Q: What does ML-r2SCAN meta-GGA give for the (110) cubic Pt3 Zn1 surface (space group #221)?
A: The vacuum work function is 4.98 eV.

Q: What does ML-r2SCAN meta-GGA give for the (010) orthorhombic Rh1 Sc1 Zn2 surface (space group #63)?
A: The specific surface energy is 1.28 J m-2.

Task: estimate the ML-r2SCAN with hybrid band edges result for amorphous Sc0.9Lu0.1O0.91N0.39 on InAs (remark: a learned potential made the glass; this method failed a lab check).
Answer: CBO (barrier for electrons) 2.69 eV

Task: estimate the ML-r2SCAN meta-GGA result for monoclinic K2 Na1 Np1 O4 (space group #10).
Answer: electronic dielectric constant 3.41